These calculated values have been blurred a little, so none is exact.

Next is a sulfur–molybdenum divacancy (Vac_{S}–Vac_{Mo}) in molybdenite (MoS₂) (#194), where approximate HSE puts the complex binding energy (neutral defects, positive = bound) at 2.49 eV.
For the complex binding energy (neutral defects, positive = bound) of an oxygen divacancy (Vac_{O}–Vac_{O}) in monoclinic ZnGaInO₄ (#10, ordered alloy structure), approximate HSE yields 0.13 eV.
According to approximate HSE, the complex binding energy (neutral defects, positive = bound) for a complex of an O vacancy defect and a Sr-on-La substitution (Vac_{O}–Sr_{La}) in rhombohedral perovskite AlLaO₃ equals 3.94 eV.
Applied to a complex of an In-on-Ga substitution and a C-on-O substitution (In_{Ga}–C_{O}) in beta-Ga₂O₃ (#12), approximate HSE gives the complex binding energy (neutral defects, positive = bound) as -0.40 eV.
Modelling a complex of an In-on-Ga substitution and an In-on-Ga substitution (In_{Ga}–In_{Ga}) in GaAs with approximate HSE, one finds that the complex binding energy (neutral defects, positive = bound) is about -0.05 eV.
Density functional theory with approximate HSE puts the complex binding energy (neutral defects, positive = bound) for a complex of the H interstitial and a C-on-Si antisite defect (Hᵢ–C_{Si}) in 3C-SiC (#216) at 2.13 eV.
Note that the approximate HSE complex binding energy (neutral defects, positive = bound) for a complex of a W-on-In substitution and a F-on-O substitution (W_{In}–F_{O}) in monoclinic ZnGaInO₄ (#10, ordered alloy structure) is about 0.09 eV.
Using approximate HSE, we find that the complex binding energy (neutral defects, positive = bound) for a complex of the Ni interstitial and a substitutional P impurity (Niᵢ–P_{Si}) in Si is about 0.11 eV.
